Surrogate-model predictions:

Q: What does ML-r2SCAN+rVV10 give for the (211) surface plane of Zn2PI [Pna2_1, #33] (from the bulk band edges)?
A: The ionization potential (IP) is 5.85 eV.

Q: What does ML-r2SCAN+rVV10 give for the (112) surface plane of Na8As2Te [P1, #1] (from the bulk band edges)?
A: The ionization potential (IP) is 2.80 eV.